{"compound": "amorphous Sb44Y41Ga15 oxide", "method": "ML-r2SCAN+rVV10", "remark": "a learned potential made the glass", "formation energy [eV/atom]": -2.52}
{"compound": "(100) monoclinic Mg12Te4Se7S surface", "space_group": "P21", "method": "ML-r2SCAN+rVV10", "ionization energy [eV]": 6.25}